formula  space group  case  method  remark  result
monoclinic ScMgB₅O₁₀  P2₁/c  -  ML-r2SCAN  -  atomic volume 8.96 Å3/atom
orthorhombic Ag₃SbS₄  Pmn2₁  v_S center  ML-DD-RSH-CAM  further charges may be stable  (0/-) CTL below the CBM 0.16 eV